## CdTe(110) covered by VIr3
ML-DFT-r2SCAN results
interface energy: 1.6 J/m²

## InGaAs2(001) covered by WC
ML-DFT-r2SCAN results
interface energy: 2.5 J/m²

## Co on diamond(001)
ML-DFT-r2SCAN results
interface energy: 4.4 J/m²

## O-terminated diamond(001) covered by YNi
ML-DFT-r2SCAN results
interface energy: -6.2 J/m²